Estimated by a model fitted to DFT

{"formula": "ZnTe", "case": "V_Zn-mediated Mo_Zn diffusion, q=+2", "xc": "ML-DFT (r2SCAN)", "migration barrier [eV]": 1.7}
{"formula": "zinc-blende ZnS", "sg": "F-43m", "case": "Sb interstitial migration, q=-1", "xc": "ML-predicted DFT (r2SCAN)", "migration barrier [eV]": 0.74}
{"formula": "orthorhombic NiSi", "sg": "Pnma", "case": "V_Si-mediated C_Si diffusion", "xc": "surrogate DFT (r2SCAN)", "migration barrier [eV]": 1.75}
{"formula": "3C-SiC", "sg": "F-43m", "case": "V_Si-mediated Y_Si diffusion, q=-1", "xc": "surrogate hybrid DFT (HSE06)", "migration barrier [eV]": 4.98}
{"formula": "CdTe", "case": "F interstitial migration, q=-1", "xc": "ML-estimated DFT (r2SCAN)", "migration barrier [eV]": 0.87}
{"formula": "AlAs", "case": "V_As-mediated C_As diffusion, q=+2", "xc": "ML-predicted hybrid DFT (HSE06)", "migration barrier [eV]": 2.38}
{"formula": "rock-salt TaC", "sg": "Fm-3m", "case": "V_C-mediated Cd_C diffusion", "xc": "surrogate DFT (r2SCAN)", "migration barrier [eV]": 4.11}
{"formula": "rutile GeO2", "sg": "P4_2/mnm", "case": "Ga interstitial migration, q=+3", "xc": "estimated hybrid DFT (HSE06)", "migration barrier [eV]": 0.28}